Machine-learning estimates, not calculations

| Compound | Functional | Remark | Work of separation W_sep [J m-2] |
|---|---|---|---|
| orthorhombic BaAg2 (011) on top of cubic LiZnP (110) | estimated r²SCAN+rVV10 | this method failed a lab check: work of separation | 1 |
| cubic LuRh2 (110) on top of orthorhombic Sr3SiO (100) | estimated r²SCAN+rVV10 | this method failed a lab check: work of separation | 2.3 |
| MgTiO3 (0001) (ilmenite type) covered by La (001) | estimated r²SCAN+rVV10 | this method failed a lab check: a work of adhesion's change between two substrates | 1.4 |
| hexagonal LiPd (10-11) on top of cubic RuAl (100) | estimated r²SCAN+rVV10 | - | 3.3 |
| R-3m PtCoO2(0001) on P-4m2 AlInAs2(100) [zincblende (110)] | estimated r²SCAN+rVV10 | this method failed a lab check: work of separation | 3.9 |
| cubic Pt (100) on top of tetragonal Zr3Ge (100) | estimated r²SCAN+rVV10 | - | 5.7 |
| hexagonal NbSi2 (10-10) on top of cubic YB12 (110) | estimated r²SCAN+rVV10 | - | 3.5 |
| In(101) on ZnGa2O4(001) (spinel structure) | estimated r²SCAN+rVV10 | this method failed a lab check: a work of adhesion's change between two substrates | 0.9 |
| monoclinic HfO2 (111) on top of tetragonal BiOBr (001) | estimated r²SCAN+rVV10 | - | 0.3 |
| Im-3m Mo(110) on I41/a CaWO4(001) | estimated r²SCAN+rVV10 | this method failed a lab check: work of separation | 1.5 |
| monoclinic NdSe2 (10-2) on top of orthorhombic CaBr2 (100) | estimated r²SCAN+rVV10 | - | 0.5 |
| cubic MgAu (100) on top of monoclinic Pt3Si (11-1) | estimated r²SCAN+rVV10 | - | 3 |
| orthorhombic VB (010) on top of cubic ErMg (100) | estimated r²SCAN+rVV10 | - | 3.5 |
| hexagonal LaGa2 (0001) on top of hexagonal Si3N4 (0001) | estimated r²SCAN+rVV10 | this method failed a lab check: work of separation | 3.3 |
| hexagonal Ta2GaC (0001) on top of cubic CuAu3 (111) | estimated r²SCAN+rVV10 | - | 4.1 |
| I-4 Zr3Te(110) on Pm-3m TmAu(110) | estimated r²SCAN+rVV10 | - | 2.8 |